Machine-learning estimates, not calculations

| compound | space group | case | functional | remark | result |
|---|---|---|---|---|---|
| wurtzite AlN | P63mc | 1NN complex of an interstitial Na atom with the O-on-N substitution | ML-predicted HSE06 | shallow levels aren't counted | ε(+2/0) − E_V 4.11 eV |
| monoclinic ZrO2 | - | extra O atom between lattice sites directly beside an extra F atom between lattice sites | estimated HSE06 | shallow levels aren't counted | thermodynamic +1/-1 level above the valence band 1.48 eV |